Estimates, from a fitted model

# ML-estimated Poissons ratio; ML-estimated thermal conductivity [W/m·K]; ML-estimated atomic volume [Å³/atom]; ML-estimated polycrystalline bulk modulus [GPa]; ML-estimated melting point [K]
LiErSi2O6 0.26 3.7 11.62 109 1705
Cd0.5Mn0.5Sb 0.30 11 25.3 45.9 900
Mg2SO5 0.26 3.9 12.00 73 1430
HfZr4Si4O 0.23 18 16.55 156 2465
LiCl0.1Br0.9 0.26 1.3 20.7 27.3 801
K2PdS15 (Cc, monoclinic) 0.27 1.3 25.4 13.0 525
B6Sb5Te 0.18 78 17.63 106 1560
Zr0.8V0.2C0.96 (Fm-3m, cubic) 0.20 21 12.36 225 3286
CeGe0.564C0.376 0.26 1.6 23.8 70 1695
MnAlPd2 0.37 40 14.63 141 1612
Eu2S3 0.27 1.9 22.3 81 1834
B2NClO4 0.27 3.7 13.51 19.1 499
Nb3.31Ge0.69 0.32 12 17.45 181 2103
YZr3AlPd 0.32 7.6 21.6 99 1482
LaFe2B2 0.26 17 13.56 117 1750
Dy0.8Tb0.2 0.26 8.0 31.4 39.9 1516
Fe3La4Al 0.33 2.4 24.6 48.6 1028
Sr3Al2Ti3O12 0.25 3.2 11.56 159 1951
CdAgAs 0.35 1.2 20.9 71 979
PdNi5 0.32 130 11.63 183 1626
Pr6S9.3Se0.7O39 0.29 1.7 13.76 56 1056
Al0.8Co6.32W0.8096Bi0.0704 0.29 17 11.67 203 1514
Zn2H12I2O11 0.31 0.9 10.46 27.3 559
Ag2Se0.8Te0.2 (P212121, orthorhombic) 0.39 0.26 20.8 64 1117